Estimates from a network trained on simulations for known or invented materials (not first-principles results).

When amorphous Fe77B16Ti7 is calculated with ML-DFT (r2SCAN) (remark: a learned potential made the glass), the mass density is 7.2 g/cm³.
We ran ML-r2SCAN+rVV10 on amorphous LuBZrGeOx (Lu:B:Zr:Ge = 50:23:15:12) (remark: a learned potential made the glass) and found that its mass density is 6.8 g/cm³.